ML-r2SCAN meta-GGA predicts that Pt3La on amorphous SiO2 (remark: a learned potential made the glass) has an unrelaxed work of separation of 1.22 J/m².